Machine-learning estimates, not calculations

According to surrogate HSE06 hybrid DFT, the nickel-vacancy pair (Ni_i–V_C) in 4H-silicon carbide has a binding energy of the complex (positive means attraction) for V_C^{•} + Ni_i^{×} → (V_C-Ni_i)^{•} of 1.94 eV.
At the surrogate HSE06 hybrid DFT level, the sodium-chlorine pair (Na_Zr–Cl_O) in zircon-type ZrSiO4 (remark: shallow levels aren't counted) shows a (+/2+) defect level below the bottom of the conduction band of 6.13 eV.
According to ML-HSE06 hybrid DFT, the tungsten-titanium pair (W_Hf–Ti_Hf) in monoclinic hafnium oxide has a binding energy of the complex (positive means attraction) for neutral pair from neutral constituents of 0.12 eV.
According to estimated HSE06 hybrid DFT, the magnesium-calcium pair (Mg_Zr–Ca_Zr) in m-zirconia (remark: shallow levels aren't counted) has a (4-/2-) defect level below the bottom of the conduction band of 3.16 eV.
At the surrogate HSE06 hybrid DFT level, F on O's site next to interstitial Ni in β-Ga2O3 in C2/m shows a binding energy of the complex (positive means attraction) for F_O^{•} + Ni_i^{•} → (F_O-Ni_i)^{••} of -0.44 eV.
At the ML-predicted HSE06 hybrid DFT level, Li on Hf's site next to interstitial C in HfZrO4 in Pc (an ordered alloy) (remark: shallow levels aren't counted) shows a (+/3+) defect level above the top of the valence band of 0.79 eV.
At the ML-predicted HSE06 hybrid DFT level, N on C's site next to Sb on C's site in C in Fd-3m shows a binding energy of the complex (positive means attraction) for Fermi level at the valence band maximum of -0.23 eV.
According to surrogate HSE06 hybrid DFT, the tin-germanium pair (Sn_Al–Ge_Al) in aluminum nitride has a binding energy of the complex (positive means attraction) for Ge_Al^{•} + Sn_Al′ → (Ge_Al-Sn_Al)^{×} of 0.68 eV.
At the ML-predicted HSE06 hybrid DFT level, interstitial Ga next to interstitial Ga in wurtzite GaN in P63mc shows a binding energy of the complex (positive means attraction) for Ga_i^{•} + Ga_i^{•} + e⁻ → (Ga_i-Ga_i)^{•} of 1 eV.
At the estimated HSE06 hybrid DFT level, the tellurium-nitrogen pair (Te_O–N_O) in cubic indium oxide shows a binding energy of the complex (positive means attraction) for neutral pair from neutral constituents of 0.47 eV.
According to estimated HSE06 hybrid DFT, the iron-lithium pair (Fe_i–Li_Al) in α-alumina in R-3c, #167 (remark: shallow levels aren't counted) has a (2-/-) defect level above the top of the valence band of 6.11 eV.
At the ML-estimated HSE06 hybrid DFT level, the hydrogen-iron pair (H_i–Fe_i) in IGZO in P2/m, #10 (alloy with ordered site occupancy) shows a binding energy of the complex (positive means attraction) for Fermi level at the conduction band minimum of 0.35 eV.
According to surrogate HSE06 hybrid DFT, the hafnium-gallium pair (Hf_Si–Ga_Si) in β-silicon nitride in P63/m, #176 has a binding energy of the complex (positive means attraction) for Ga_Si′ + Hf_Si′ → (Ga_Si-Hf_Si)′′ of -0.56 eV.
At the estimated HSE06 hybrid DFT level, the oxygen-beryllium pair (O_i–Be_Si) in quartz (silica) in P3221, #154 (remark: shallow levels aren't counted) shows a (+/2+) defect level above the top of the valence band of 0.22 eV.
According to surrogate r2SCAN meta-GGA, Cr migration by the interstitial mechanism in LaAlO3 in R-3c (rhombohedral, charge +2) has a migration barrier of 1.54 eV.
At the surrogate HSE06 hybrid DFT level, Zr on Sn's site next to interstitial Cu in rutile SnO2 in P42/mnm shows a binding energy of the complex (positive means attraction) for Zr_Sn^{×} + Cu_i^{•••} → (Zr_Sn-Cu_i)^{•••} of 0.34 eV.